Estimated by a model fitted to DFT

beta-Ga2O3, complex of Mo at a Ga site and an extra, interstitial Be atom | ML-HSE06 (remark: shallow levels aren't counted) | thermodynamic +3/+2 level above the valence band: 2.32 eV
silicon, Cr atom at an interstitial site beside a Cl_i interstitial | surrogate HSE06 (remark: shallow levels aren't counted) | location of ε(+1/0) above the valence band edge: 0.99 eV
wurtzite GaN (P63mc), Hf on Ga's site next to a vacancy of Ga | ML-predicted HSE06 (remark: shallow levels aren't counted) | ε(0/-1) above the valence band maximum: 1.38 eV
hexagonal La2O3, interstitial N beside an extra, interstitial Be atom | ML-HSE06 (remark: shallow levels aren't counted) | thermodynamic +5/+4 level above the valence band: 1.04 eV
zinc-blende CdTe (F-43m), Ti_Cd substitution next to yttrium at a cadmium site | ML-estimated HSE06 (remark: shallow levels aren't counted) | ε(+3/+1) − E_V: 0.54 eV
4H-SiC, one Te atom in place of a host Si atom with B substituting for Si as its nearest neighbour | estimated HSE06 (remark: shallow levels aren't counted) | transition level above valence band (+1/0): 2.64 eV
monoclinic HfO2, Si on Hf's site next to interstitial Fe | ML-HSE06 (remark: shallow levels aren't counted) | -1/-2 charge-state transition energy above the VBM: 5.03 eV
wurtzite AlN, Sn on Al's site next to Y on Al's site | ML-estimated HSE06 (remark: shallow levels aren't counted) | ε(+1/-1) referenced to the valence band edge: 4.37 eV
bulk 2H-MoS2, B_Mo substitution next to a P_S substitution | ML-predicted HSE06 (remark: shallow levels aren't counted) | 0/-1 charge-state transition energy above the VBM: 0.31 eV
cubic Y2O3, complex of substitutional Lu on the Y sublattice and P replacing an O atom | ML-predicted HSE06 (remark: shallow levels aren't counted) | transition level above valence band (+1/0): 2.64 eV
wurtzite ZnO (P63mc), Ta_Zn-V_Zn pair | ML-HSE06 (remark: shallow levels aren't counted) | thermodynamic +2/+1 level above the valence band: 0.07 eV
zinc-blende SiGe (F-43m), nearest-neighbour configuration of In on the Si sublattice and a single Si vacancy, an ordered alloy | ML-estimated HSE06 (remark: shallow levels aren't counted) | ε(0/-1) referenced to the valence band edge: 0.36 eV